# Predictions of a model fitted to DFT for materials that may not exist (not first-principles results)

ML-HSE06 gives a (0 1 0) slab of Ti$_3$Cr$_2$H$_2$PbO$_{12}$ [No. 2] (from the bulk band edges) an ionization potential (IP) of 6.84 eV.
ML-r²SCAN gives Zr4Rh3Cu [Fmmm] a heat of formation of -0.63 eV atom⁻¹.
ML-r2SCAN with hybrid band edges predicts that amorphous Hf0.7Ge0.3O2 on 4H-SiC (remark: a learned potential made the glass; this method failed a lab check) has a conduction band discontinuity (Hf$_{0.7}$Ge$_{0.3}$O$_2$ relative to 4H-SiC) of 0.83 eV.
ML-r²SCAN predicts that a dilute Ti solute in Ir [Fm-3m] has an enthalpy of solution from the pure element of -2.86 eV.
ML-r²SCAN predicts that a neutral potassium-site vacancy (V$_{\mathrm{K}}$) in KBaAlH$_6$ [No. 62] (potassium-rich environment) has a ΔE$_f$ of 3.06 eV.
ML-r²SCAN gives Y2Pt3ZnSi4 [P-4m2] an ω$_p$ of 4.87 eV.
an ML model of a dielectric-dependent hybrid + spin-orbit coupling predicts that the β-Al$_{0.25}$In$_{0.25}$Ga$_{1.5}$O$_3$/β-(In$_x$Ga$_{1-x}$)$_2$O$_3$ (x = 0.125) heterojunction, coherently strained to (001)-oriented β-Al$_{1.25}$In$_{0.25}$Ga$_{0.5}$O$_3$ (remark: this method failed a lab check) has a conduction-band offset (β-In$_{0.25}$Ga$_{1.75}$O$_3$ minus β-Al$_{0.25}$In$_{0.25}$Ga$_{1.5}$O$_3$) of -0.18 eV.
ML-r²SCAN gives Sc$_2$Co$_3$CuAs$_3$O$_3$ [No. 123] an ω$_p$ of 3.23 eV.
ML-r2SCAN with HSE06 band edges predicts that an oxygen-site vacancy (V$_{\mathrm{O}}$) in CaAg$_2$HfO$_4$ [No. 3] (remark: further charges may be stable) has an acceptor ionization energy (1-/0) of 2.98 eV.
ML-r2SCAN+rVV10 predicts that Re(0001) deposited on HfGeO$_4$(112) (scheelite type) (remark: this method failed a lab check) has a work of separation W$_{sep}$ of 2.17 J/m^2.
ML-r²SCAN gives Y$_3$Lu$_5$S$_{12}$ [No. 1] a modulus of rigidity (G) of 36.5 GPa.
ML-r²SCAN gives MgBeAl$_2$Si$_2$N$_6$ [No. 8] a K$_0$ of 207 GPa.
ML-r2SCAN+rVV10 predicts that melt-quenched amorphous In-Ga-Ti-O (cation ratio In:Ga:Ti = 69:18:13) (remark: a learned potential made the glass) has a density of 6.29 g cm⁻³.
ML-r²SCAN predicts that TiZn3Hg4Se8P16 [I-4] has a heat of formation of -0.23 eV atom⁻¹.
ML-r2SCAN and HSE06 gives Ba$_2$LaRa$_2$TaO$_8$ [No. 123] an electronic contribution to the dielectric constant of 3.97.
ML-HSE06 predicts that CsK2PdO2 [Pnnm] has an estimated band gap E$_g$ of 1.77 eV.